Ni (001)–rock salt-type MgO (110) interface | ML-r2SCAN+rVV10 with HSE06 band edges | electron Schottky barrier 3.13 eV
Tl (0001)–In₂O₃ (110) (bixbyite type) interface | ML-r2SCAN+rVV10 with HSE06 band edges | electron Schottky barrier -0.12 eV